Learned estimates of DFT results for materials that may not exist.

| Formula | Method | Remark | Dens. [g/cm3] |
|---|---|---|---|
| germanium-arsenic-antimony-tellurium glass (59 at.% Ge, 12 at.% As, 9 at.% Sb and 20 at.% Te) | ML-r2SCAN+rVV10 | a learned potential made the glass | 5.4 |
| W21.9Si4.2O74 glass | ML-r2SCAN+rVV10 | a learned potential made the glass | 4.9 |
| Si28.3La9.4O45.5N16.8 glass | ML-r2SCAN+rVV10 | a learned potential made the glass | 3.8 |
| Ba18.3Si13.2Y11.1O49.3N8 glass | ML-r2SCAN+rVV10 | a learned potential made the glass | 4.8 |
| amorphous Al69Sb28Zr3 oxide | ML-r2SCAN+rVV10 | a learned potential made the glass | 4.4 |
| Zr14.3Al9.8Hf6.3Ti4.5O65 glass | ML-r2SCAN+rVV10 | a learned potential made the glass | 5.6 |
| Nb19.7Ba15.5O64.8 glass | ML-r2SCAN+rVV10 | a learned potential made the glass | 4.9 |
| amorphous Si65Ge27Al8 oxide | ML-r2SCAN+rVV10 | a learned potential made the glass | 2.6 |
| germanium-antimony-tellurium-sulfur glass (22 at.% Ge, 42 at.% Sb, 16 at.% Te and 20 at.% S) | ML-r2SCAN+rVV10 | a learned potential made the glass | 5.2 |
| barium-arsenic-antimony-phosphorus glass (47 at.% Ba, 24 at.% As, 15 at.% Sb and 14 at.% P) | ML-r2SCAN+rVV10 | a learned potential made the glass | 5.0 |
| Al20.6Y9.2Ta8.4O53.7N8 glass | ML-r2SCAN+rVV10 | a learned potential made the glass | 5.2 |
| amorphous Ni58Si17B14Ta11 | ML-DFT-r2SCAN | a learned potential made the glass | 9.1 |